## Cl<sub>8</sub>In<sub>2</sub>Mn (space group Pc), (011) face
ML-r2SCAN+U+rVV10 results
surface formation energy: 0.19 J/m2

## Y2AsO (space group R-3m)
ML-r²SCAN results
predicted E<sub>gap</sub>: 0.00 eV

## Cr2SO6 (space group P321)
ML-r2SCAN+U results
bulk modulus B<sub>0</sub>: 199 GPa

## FePdSb<sub>6</sub> (space group C2/m), (10-1) face
ML-r2SCAN+rVV10 results
E<sub>vac</sub> − E<sub>F</sub>: 4.69 eV

## CoInTe<sub>2</sub> (space group I-42d), (310) face
ML-r²SCAN results
surface formation energy: 0.38 J/m2

## Na4Be3(PO4)3Br (space group P-43n)
ML-r²SCAN results
ε<sub>inf</sub>: 2.33

## P<sub>2</sub>Sn (space group P4<sub>3</sub>2<sub>1</sub>2), (100) face
ML-r²SCAN results
surface formation energy: 0.46 J/m2

## Bi<sub>18</sub>Ca<sub>2</sub>S<sub>8</sub>Se<sub>16</sub>Si (space group Pmma)
ML-HSE06 results
predicted E<sub>gap</sub>: 0.03 eV

## amorphous Si48Sr40Ta12 oxide
ML-r²SCAN results
remark: a learned potential made the glass
ΔE<sub>form</sub>: -3.12 eV per atom

## Ag(001)/PbF<sub>2</sub>(110) stack
ML-r2SCAN+rVV10 with HSE06 band edges results
electron barrier height: 2.26 eV

## As<sub>2</sub>BaZr (space group R-3m), (10-14) face
ML-r²SCAN results
E<sub>vac</sub> − E<sub>F</sub>: 3.53 eV

## BiGdHf (space group F-43m)
ML-r2SCAN, quasi-harmonic to first order results
α<sub>V</sub>/3 at 300 K (r2SCAN): 9.9 ppm/°C